Calculated results with some random noise added

Crystal  Space group  System  Functional  Remark  Result
monoclinic hafnium dioxide  -  F_i–Ca_Hf center  approximate DFT-HSE06  Ca_Hf–F_i(-1) can rearrange into a lower defect; the host may rearrange around Ca_Hf–F_i(-1); Ca_Hf–F_i can rearrange into a lower defect  transition level (−/3−) above Ev 2.47 eV
bixbyite indium sesquioxide  No. 206  Zn_In–Mo_In center  approximate DFT-HSE06  at or just beyond a band edge in HSE06  donor level (+/0) above Ev 2.2 eV